Predictions of a model fitted to DFT for possibly hypothetical materials (not first-principles results).

When Cu3NiZr8 [P4/mmm, no. 123] is calculated with ML-DFT-r2SCAN, the permittivity at 633 nm (ε2) is 25.4.